# Surrogate-model predictions for real and hypothetical materials (not simulated directly)

At the ML-r²SCAN level, the (151) Ti3Be2Si3 surface in #63 shows a surface energy per unit area of 2.03 J/m2.
At the ML-r2SCAN+rVV10 level, Sn(100) on a Ba2CaWO6(112) substrate (remark: this method failed a lab check) shows a work of separation (WoS) of 0.79 J/m2.
At the ML-r2SCAN+rVV10 level, ZnTe(110) on a CoSn(10-10) substrate (remark: this method failed a lab check) shows a work of separation (WoS) of 1.33 J/m2.
According to ML-r2SCAN+rVV10 with HSE06 band edges, the Ca2N/1L TiS3 contact (remark: this method failed a lab check) has an electron barrier height of 0.13 eV.
At the ML-r²SCAN level, a Pt3Lu/a-ZrO2 stack (remark: a learned potential made the glass; this method failed a lab check) shows an effective work function (EWF) of 4.49 eV.
At the ML-r2SCAN+rVV10 level, monolayer WSi2N4 on Hf(10-10) shows an unrelaxed work of adhesion of 0.65 J/m2.
According to ML-r²SCAN, amorphous Co43B46Ti11 (remark: a learned potential made the glass; the modulus is about 15% above a fully relaxed glass's) has a Young's modulus E of 236 GPa.
At the ML-r2SCAN+U level, La2MnO4 in P42/ncm (remark: without LO-TO splitting) shows a top zone-centre optical mode of 611 1/cm.
According to ML-r2SCAN+rVV10, Sn0.59Ga0.31Sc0.1O1.795 glass (remark: a learned potential made the glass) has a mass density (ρ) of 6.04 g cm⁻³.
At the ML-HSE06 level, AlTiNbO6 in #102 shows a predicted E_g of 3.39 eV.
At the ML-r2SCAN+rVV10 level, C6H18N4O7S2 in #2 shows a rigidity modulus of 7.4 GPa.
According to ML-r²SCAN, a Pt3Ag/a-ZrO2 stack (remark: a learned potential made the glass; this method failed a lab check) has an effective work function (EWF) of 4.76 eV.